Surrogate-model predictions

At the ML-predicted r2SCAN+rVV10 level, an I4/mcm AgAuF4(112)/Pnma BaH2(001) junction shows a work of separation (WoS) of 1.07 J/m². At the ML-predicted r2SCAN+rVV10 level, a P63/mmc NiAs(10-10)/R-3m CuRhO2(10-11) junction (remark: this method failed a lab check: work of separation) shows a work of separation (WoS) of 1.58 J/m². According to ML-predicted r2SCAN+rVV10, a P63/mmc Mg(10-10)/Fm-3m YSb(100) junction has a work of separation (WoS) of 0.99 J/m². According to ML-predicted r2SCAN+rVV10, a Cmcm TaB(010)/I-42m V3S(110) junction has a work of separation (WoS) of 5.59 J/m².